Output of a DFT surrogate for possibly hypothetical materials (not simulated directly)

We ran ML-r2SCAN with HSE06 band edges on VB2 on ZnO(0001) (remark: this method failed a lab check) and found that its n-type SBH is -0.43 eV. We ran ML-r2SCAN with HSE06 band edges on the hafnium monosilicide/gallium nitride (0001) metal-semiconductor junction (remark: this method failed a lab check) and found that its n-type SBH is 0.51 eV. When the Er$_{5}$Si$_{3}$/silicon(001) metal-semiconductor junction, with interfacial Te is calculated with ML-r2SCAN with HSE06 band edges (remark: this method failed a lab check; 4f levels left out), the n-type SBH is 0.24 eV. We ran ML-r2SCAN with HSE06 band edges on RhO2 on Ga2AsSb(110) (remark: this method failed a lab check) and found that its n-type SBH is 0.43 eV. When the strontium monosilicide/SiGe(001) metal-semiconductor junction is calculated with ML-r2SCAN with HSE06 band edges (remark: this method failed a lab check), the n-type SBH is 0.60 eV. When V2H on InGaP2(001) is calculated with ML-r2SCAN with HSE06 band edges (remark: this method failed a lab check), the n-type SBH is 0.81 eV. We ran ML-r2SCAN with HSE06 band edges on the titanium diantimonide/diamond(001) metal-semiconductor junction (remark: this method failed a lab check) and found that its n-type SBH is 3.92 eV. When TaRh3 on ZnO(10-10) is calculated with ML-r2SCAN with HSE06 band edges (remark: this method failed a lab check), the n-type SBH is -0.09 eV. We ran ML-r2SCAN with HSE06 band edges on the yttrium monotelluride/SiGe(110) metal-semiconductor junction (remark: this method failed a lab check) and found that its n-type SBH is 0.75 eV. When the Hf$_{5}$Ga$_{3}$/zinc oxide (0001) metal-semiconductor junction is calculated with ML-r2SCAN with HSE06 band edges (remark: this method failed a lab check), the n-type SBH is -0.67 eV. When TaNi2 on β-Ga2O3(010) is calculated with ML-r2SCAN with HSE06 band edges (remark: this method failed a lab check), the n-type SBH is 0.39 eV. When the VNi$_{3}$/F-terminated diamond(001) metal-semiconductor junction is calculated with ML-r2SCAN with HSE06 band edges (remark: this method failed a lab check), the n-type SBH is 1.06 eV. We ran ML-r2SCAN with HSE06 band edges on the Au$_{5}$Sn/InGaP$_{2}$(001) metal-semiconductor junction (remark: this method failed a lab check) and found that its n-type SBH is 1.01 eV. When V2C on β-Ga2O3(100) is calculated with ML-r2SCAN with HSE06 band edges (remark: this method failed a lab check), the n-type SBH is 0.21 eV. We ran ML-r2SCAN with HSE06 band edges on the nickel disilicide/4H-SiC(0001) metal-semiconductor junction (remark: this method failed a lab check) and found that its n-type SBH is 1.10 eV. We ran ML-r2SCAN with HSE06 band edges on Be on diamond(001) (remark: this method failed a lab check) and found that its n-type SBH is 4.46 eV. We ran ML-r2SCAN with HSE06 band edges on Ag3In on ZnO(0001) (remark: this method failed a lab check) and found that its n-type SBH is -0.16 eV. When the trimolybdenum phosphide/O-terminated diamond(001) metal-semiconductor junction is calculated with ML-r2SCAN with HSE06 band edges (remark: this method failed a lab check), the n-type SBH is 3.19 eV. We ran ML-r2SCAN with HSE06 band edges on the hafnium nitride/aluminum antimonide (001) metal-semiconductor junction (remark: this method failed a lab check) and found that its n-type SBH is 1.13 eV. When the VPd$_{2}$/In$_{2}$AsP(110) metal-semiconductor junction is calculated with ML-r2SCAN with HSE06 band edges (remark: this method failed a lab check), the n-type SBH is -0.02 eV. When the YRh/beryllium telluride (110) metal-semiconductor junction is calculated with ML-r2SCAN with HSE06 band edges (remark: this method failed a lab check), the n-type SBH is 1.33 eV. We ran ML-r2SCAN with HSE06 band edges on the rhodium germanide/cadmium sulfide (0001) metal-semiconductor junction (remark: this method failed a lab check) and found that its n-type SBH is 0.33 eV. When VB2 on AlGaN2(000-1) is calculated with ML-r2SCAN with HSE06 band edges (remark: this method failed a lab check), the n-type SBH is 1.65 eV. When the vanadium diantimonide/zinc oxide (10$\bar{1}$0) metal-semiconductor junction is calculated with ML-r2SCAN with HSE06 band edges (remark: this method failed a lab check), the n-type SBH is -0.15 eV. When the TiPt$_{8}$/Ga$_{2}$AsSb(001) metal-semiconductor junction is calculated with ML-r2SCAN with HSE06 band edges (remark: this method failed a lab check), the n-type SBH is 0.20 eV. We ran ML-r2SCAN with HSE06 band edges on the V$_{2}$Ga$_{5}$/InAlP$_{2}$(001) metal-semiconductor junction (remark: this method failed a lab check) and found that its n-type SBH is 1.05 eV. When the Zr$_{3}$Ga$_{2}$/indium arsenide (001) metal-semiconductor junction is calculated with ML-r2SCAN with HSE06 band edges (remark: this method failed a lab check), the n-type SBH is -0.42 eV. We ran ML-r2SCAN with HSE06 band edges on Ni on diamond(111) (remark: this method failed a lab check) and found that its n-type SBH is 4.37 eV. When ZrB2 on α-Ga2O3(11-20) is calculated with ML-r2SCAN with HSE06 band edges (remark: this method failed a lab check), the n-type SBH is 0.38 eV. We ran ML-r2SCAN with HSE06 band edges on the ScRu/diamond(111) metal-semiconductor junction (remark: this method failed a lab check) and found that its n-type SBH is 4.21 eV. When the HfNi$_{2}$Si$_{2}$/diamond(001) metal-semiconductor junction is calculated with ML-r2SCAN with HSE06 band edges (remark: this method failed a lab check), the n-type SBH is 4.32 eV. We ran ML-r2SCAN with HSE06 band edges on the ScIr/SiGe(110) metal-semiconductor junction (remark: this method failed a lab check) and found that its n-type SBH is 0.50 eV.